gadolinium copper silicide Gd₃Cu₄Si₄ (Immm) by ML-r2SCAN -> predicted VBM–CBM gap 0.00 eV